Machine-learning estimates, not calculations

| Compound | Method | Remark | Work of separation [J/m²] |
|---|---|---|---|
| AcH2(110)/hexagonal Co(0001) interface | ML-estimated r2SCAN+rVV10 | - | 1.62 |
| P6222 TaGe2(10-11) on Cmcm YGe(001) | ML-estimated r2SCAN+rVV10 | - | 2.05 |
| CdTe(110)/SmSF(001) interface | ML-estimated r2SCAN+rVV10 | - | 0.24 |
| NbRh3(111)/MgB9N(0001) interface | ML-estimated r2SCAN+rVV10 | this method failed a lab check: work of separation | 5.26 |
| Ta2GaC(0001)/KPrTe2(0001) interface | ML-estimated r2SCAN+rVV10 | this method failed a lab check: work of separation | 0.6 |
| LaYO3(110)/RbTmO2(0001) interface | ML-estimated r2SCAN+rVV10 | - | 0.58 |
| HfSi(001)/ZrGe(010) interface | ML-estimated r2SCAN+rVV10 | - | 2.62 |
| Fm-3m Ag(111) on Pm-3m YbHg(111) | ML-estimated r2SCAN+rVV10 | - | 1.89 |
| Ba2PCl(01-12)/RbSmS2(10-14) interface | ML-estimated r2SCAN+rVV10 | - | 0.61 |
| NaHoS2(0001)/TiO2(101) (I41/amd) interface | ML-estimated r2SCAN+rVV10 | - | 0.51 |
| hexagonal La(0001)/Si(110) interface | ML-estimated r2SCAN+rVV10 | this method failed a lab check: work of separation | 2.93 |
| Zn(0001) on a 4H-structured SiC(10−10) substrate | ML-estimated r2SCAN+rVV10 | this method failed its lab check | 2.01 |
| I4/mcm Co2B(110) on P4/mcc TaTe4(100) | ML-estimated r2SCAN+rVV10 | - | 2.52 |
| TmTl(111)/NbIr3(100) interface | ML-estimated r2SCAN+rVV10 | - | 3.92 |
| hexagonal La(0001)/Nb3Se4(10-10) interface | ML-estimated r2SCAN+rVV10 | - | 1.78 |
| La(111) on a PtSi(210) substrate | ML-estimated r2SCAN+rVV10 | this method has passed no lab check, and failed one on pairs that react | 3.07 |